# Properties predicted by machine learning for known or invented materials

Hf2CrSi2 (C2/m); ML-r2SCAN; shear modulus: 99 GPa
monoclinic Zr7PtO16 (C2); ML-r2SCAN; shear modulus: 75 GPa